cubic Na7PS6 [P213], native S interstitial (S_i) by ML-HSE (remark: further charges may be stable) => donor level (1+/0) above Ev 0.59 eV